Estimated by a model fitted to DFT

ML-r2SCAN+rVV10 gives R-3m Bi(0001) on I4/mmm TiGa3(001) a work of separation W<sub>sep</sub> of 1.12 J m⁻².

ML-r2SCAN+rVV10 predicts that Pm-3m Ni3Si(111) on Fm-3m CoSi2(111) has a work of separation W<sub>sep</sub> of 3.57 J m⁻².

ML-r2SCAN+rVV10 gives hexagonal NbN(10-11) on monoclinic TiO(20-1) a work of separation W<sub>sep</sub> of 2.75 J m⁻².

ML-r2SCAN+rVV10 predicts that D022 NbGa<sub>3</sub>(001) on tetragonal BiOI(001) (remark: this method failed a lab check: work of separation) has a work of separation W<sub>sep</sub> of 0.44 J m⁻².

ML-r2SCAN+rVV10 predicts that P-6m2 TaN(10-10) on Pnma GeSe(100) (remark: this method failed a lab check: work of separation) has a work of separation W<sub>sep</sub> of 0.62 J m⁻².

ML-r2SCAN+rVV10 gives α-Ta(100) on hexagonal ScB<sub>2</sub>(11-20) a work of separation W<sub>sep</sub> of 4.13 J m⁻².

ML-r2SCAN+rVV10 gives tetragonal Ti<sub>4</sub>O<sub>5</sub>(101) on hexagonal La(0001) a work of separation W<sub>sep</sub> of 2.51 J m⁻².

ML-r2SCAN+rVV10 gives hexagonal HfB<sub>2</sub>(11-20) on fcc Au(100) a work of separation W<sub>sep</sub> of 3.29 J m⁻².